Estimates, from a fitted model

# ML-estimated highest optical phonon frequency [wavenumbers]; ML-estimated melting point [kelvins]; ML-estimated Debye temperature θ_D [kelvins]; ML-estimated volume per atom [Å³]; ML-estimated formation enthalpy [eV/atom]
V₁.₄As₀.₆O₅: 1033 921 450 12.4 -2.02
Re₃O₅: 716 1826 470 10.8 -1.39
In₂MoSe₄S₁₀: 490 692 180 25 -0.36
Ba₀.₉Ca₀.₁Al₂Ge₂: 347 1306 290 24 -0.49
Rb₂PdCl₄: 328 753 160 32 -1.65
BaBeH₄O₄: 3553 898 370 10.2 -1.94
NaAg₃Ir₂O₆: 668 1226 250 13.1 -0.74
TbCd₆₆: 121 626 210 22 -0.04
VAgPSeF₁₁: 889 501 210 14.5 -2.33
Sb(BO₂)₃: 1516 719 380 11.7 -2.30
monoclinic Dy₂Mo₂C₃ (space group C2/m): 785 2180 420 14.7 -0.46
Rb₂SCl₆: 384 759 180 27 -1.18
Dy₂Lu₁₄Bi₂O₂₇: 692 2171 360 14.1 -3.50
NdAgO₂: 569 1970 260 18.2 -2.37
CeSi₆: 482 1368 450 18.8 -0.26
Au₃TeS₃Cl: 385 722 140 24 -0.10
NaBiAsHO₅: 1580 983 300 13.0 -1.51
TbYb₃B₁₂: 1045 2606 530 10.7 -0.59
Nd₂ZnO: 325 1522 260 21 -1.65
Cs2LiCoIn6N6: 648 1245 280 18.2 -0.20
Sr₃SbO₅F: 723 2209 400 14.9 -2.91
Na₃MnPCS₇: 938 832 250 22 -0.82
orthorhombic Gd₅(SnN)₂ (space group Cmce): 365 1906 260 22 -1.24
AsF₃: 686 299 190 16.5 -2.19
PrCAsO: 1329 1409 250 18.6 -1.55
Cd₄Br₆O: 399 808 140 27 -1.09
K0.98Sr0.01FeHg0.02Pt0.01S1.99: 404 1116 230 25 -0.97
Li₂Os₃CoO₈: 695 1363 390 10.3 -1.41
ErInS3: 343 1388 240 23 -1.52
orthorhombic TmScO₃ (space group Pnma): 667 2397 510 12.0 -3.94
Yb(OsSi3)4: 476 1879 460 14.5 -0.42
Ge2H2O3: 2121 503 280 13.3 -1.19